Rough figures, taken from calculations and perturbed at random

We ran approximate HSE06 on C on Al's site next to Mg on Al's site in α-Al2O3 and found that its ε(+2/+1) − E_V is 0.5 eV.

When Au_int^-1 in SiGe [F-43m] (ordered zinc-blende) is calculated with approximate HSE06, the migration barrier (in all three dimensions) is 1 eV.

We ran approximate r2SCAN on interstitial Mn atoms carrying total charge +2 in Si3N4 [P63/m] (β-phase, unpaired electrons: 5) and found that its migration energy (along [0 0 1]) is 0.2 eV.

We ran approximate HSE06 on O on C's site next to Sn on C's site in diamond and found that its binding energy (attraction positive) for O_C(-1) + Sn_C(0) → O_C–Sn_C(-1) is 4.11 eV.